Predictions of a model fitted to DFT for possibly hypothetical materials (not first-principles results).

Sc3RhIr2 (P4/mmm) by ML-r2SCAN => imaginary part of the dielectric constant due to interband transitions at 3 eV 6.47